compound  symmetry  system  theory  remark  result
SFeZn2  P321, trigonal  -  ML-r2SCAN  -  formation energy -0.2 eV per atom
melt-quenched amorphous SiMgOxNy (Si:Mg = 63:37, O:N = 86:14)  -  -  ML-r²SCAN with HSE06's shift  a learned potential made the glass; this method failed a lab check  estimated Tauc gap 5.7 eV
FeTiF6  P-1, triclinic  -  ML-r²SCAN+U and HSE06  -  electronic permittivity 2.5
SrSn0.25Ti0.75O3/NaTa0.5Sb0.5O3 on a (001) NaNbO3 substrate  -  -  an ML model of a dielectric-dependent hybrid+SOC  this method failed a lab check  hole barrier from the first layer into the second 0.7 eV
CrGaIr2RuRh7  Pm-3  -  ML-r2SCAN  -  bulk modulus 267 GPa
L21 Rh2MnAl  -  Rh_i migration, path: the easiest  ML-r²SCAN on a learned potential's paths  -  migration barrier 0.4 eV
Ti  P6/mmm  dilute Ga solute  ML-r2SCAN  -  heat of solution from its element -1.1 eV
cubic ZrO2(110)/BeS(110) heterostructure  -  -  ML-r²SCAN+rVV10 with HSE06 band edges  -  valence offset (film less substrate) -1.9 eV
ZrReSi  P4/nmm, tetragonal  single Re ↔ Zr site swap, charge: 0  ML-r2SCAN  -  energy to exchange two nearby atoms 4.1 eV
Cd3Co2AgRhO8  C2/c, monoclinic  Fe-for-Rh substitution (Fe_Rh)  ML-r²SCAN with HSE06 band edges  further charges may be stable  transition level above valence band (+1/0) 0.8 eV
LaHg2Zn3  Cmcm, orthorhombic  (101)-oriented surface  ML-r2SCAN  -  adsorption energy of O by r2SCAN -1.5 eV
a-Ca0.48Ti0.32Fe0.2  -  -  ML-r2SCAN  a learned potential made the glass  density 2.7 g/cm³
NiHfS3  P3m1, trigonal  (11-20)-oriented surface  ML-r2SCAN  -  work function 5.5 eV
RaCa(CO3)2  C2/m, monoclinic  (110)-oriented surface, from the bulk band edges  ML-r2SCAN  -  ionization energy 5.9 eV
Mg2ZrO4  P1, triclinic  -  ML-r2SCAN  -  electronic permittivity 3.6
Dy2NiZn  P21/m  (10-1) surface  ML-RPBE  -  adsorption energy of N by RPBE -1.4 eV
BaMg3TiN4  Cm  Al on Mg's site  ML-DD-RSH-CAM  further charges may be stable  transition level above valence band (+1/0) 3.3 eV
monoclinic K2SnBr6  -  -  ML-HSE06  -  estimated band gap 2.8 eV
MgTiN2  P63/mmc, hexagonal  -  ML-r2SCAN  -  mean linear thermal expansion at 300 K 12 ppm/K
Y8Hf3ZrCu4O24  P-62m, hexagonal  -  ML-r2SCAN  -  electronic permittivity 4.8
a-ZrO2-Al2O3-Ta2O5 (molar ratio 75.8:19.9:4.3)  -  -  ML-r²SCAN+rVV10  a learned potential made the glass  Young's modulus 141 GPa
KZn2Po2  I4/mmm, tetragonal  -  ML-r2SCAN  -  plasma frequency 3.4 eV
a-Hf0.53Mo0.38B0.09  -  -  ML-r2SCAN  a learned potential made the glass  density 12.3 g/cm³
PtSnMoO6  P42nm  -  ML-r²SCAN+U  -  hole mass 3 m_e
amorphous La53Te36Co11 oxide  -  -  ML-r2SCAN  a learned potential made the glass  static dielectric constant 19
Sr5Sn2As6  Pbam, orthorhombic  Sr_i migration, ion charge: 2, path: the easiest  ML-r²SCAN+rVV10 on a learned potential's paths  -  migration barrier 0.8 eV
a-Ta0.7Al0.17P0.13  -  -  ML-r2SCAN  a learned potential made the glass  formation energy -0.2 eV/atom
Zn3TaN4  Cmmm  Ta and Zn on each other's sites, charge: 0  ML-r2SCAN  -  energy to exchange two nearby atoms 0.7 eV
Ca3Ir4Al4  I-43m, cubic  -  ML-r2SCAN  -  plasma frequency 2.5 eV
AgMn2BSe4  I-4, tetragonal  neutral Se vacancy (V_Se), μ_Se at the Se-rich limit  ML-r2SCAN  -  formation energy 2.8 eV
melt-quenched amorphous La0.86Hf0.09Sc0.05O1.545  -  -  ML-r²SCAN+rVV10  a learned potential made the glass  formation energy -3.7 eV/atom
ZnSe(110)/InP(100) heterostructure  -  -  ML-r²SCAN+rVV10 with HSE06 band edges  -  valence offset (film less substrate) -0.4 eV